Rough figures, taken from calculations and perturbed at random.

The grain boundary segregation energy per defect obtained with approximate DFT-r2SCAN for the Σ5(310) boundary of copper with its compressed atomic site left vacant is about -0.77 eV.
For the grain boundary segregation energy per defect of the O-doped Cu Σ7(123) grain boundary (interstitial site 2), approximate DFT-r2SCAN yields -0.76 eV.
What does approximate DFT-r2SCAN give for the grain boundary segregation energy per defect of the Ru grain boundary on (10-12) with its loosely packed Ru atom replaced by O? -0.68 eV.
What does approximate DFT-r2SCAN give for the grain boundary segregation energy per defect of a 3-fold supercell of the Σ3(112) tungsten grain boundary with hydrogen in interstice 1 and silicon replacing the host atom at the spacious site? 0.20 eV.
